According to ML-r2SCAN + SOC, Sc2(CN2)3 (scandium carbodiimide) (C2/m, no. 12) has a coefficient α of the linear-in-k spin splitting in the conduction band of 0.0000 eV Å. At the ML-r2SCAN + SOC level, AgTlKI3 (P21/m, no. 11) shows a coefficient α of the linear-in-k spin splitting in the conduction band of 0.0000 eV Å. According to ML-r2SCAN + SOC, Ag2NaCs3Sb2 (Pm, no. 6) has a coefficient α of the linear-in-k spin splitting in the conduction band of 0.1409 eV Å. At the ML-r2SCAN + SOC level, In6Al2Se3S9 (I-4, no. 82) shows a coefficient α of the linear-in-k spin splitting in the conduction band of 0.0722 eV Å. According to ML-r2SCAN + SOC, Mo20H27C10Cl3O9 (P-1, no. 2) has a coefficient α of the linear-in-k spin splitting in the conduction band of 0.0000 eV Å. According to ML-r2SCAN + SOC, CsUNbS6 (P312) has a coefficient α of the linear-in-k spin splitting in the conduction band of 0.1254 eV Å. According to ML-r2SCAN + SOC, BiCaSe2F (P4/nmm, no. 129) has a coefficient α of the linear-in-k spin splitting in the conduction band of 0.0000 eV Å. According to ML-r2SCAN + SOC, As4MgO8 (P-1, no. 2) has a coefficient α of the linear-in-k spin splitting in the conduction band of 0.0000 eV Å. At the ML-r2SCAN + SOC level, K2SrTe4 (R-3m, no. 166) shows a coefficient α of the linear-in-k spin splitting in the conduction band of 0.0000 eV Å. According to ML-r2SCAN + SOC, C17H19NO (P-1) has a coefficient α of the linear-in-k spin splitting in the conduction band of 0.0000 eV Å. According to ML-r2SCAN + SOC, Rb9Cs4H13 (Fd-3m, no. 227) has a coefficient α of the linear-in-k spin splitting in the conduction band of 0.0000 eV Å. At the ML-r2SCAN + SOC level, H10C6NO3 (P2/c, no. 13) shows a coefficient α of the linear-in-k spin splitting in the conduction band of 0.0000 eV Å. According to ML-r2SCAN + SOC, Sn2Ca2BaK2 (R-3m, no. 166) has a coefficient α of the linear-in-k spin splitting in the conduction band of 0.0000 eV Å. At the ML-r2SCAN + SOC level, GeTeS (P21/c) shows a coefficient α of the linear-in-k spin splitting in the conduction band of 0.0000 eV Å. According to ML-r2SCAN + SOC, Tl5K5Se4ICl (P1, no. 1) has a coefficient α of the linear-in-k spin splitting in the conduction band of 0.4680 eV Å. According to ML-r2SCAN + SOC, Ga2SrBr4 (Cm, no. 8) has a coefficient α of the linear-in-k spin splitting in the conduction band of 0.1502 eV Å.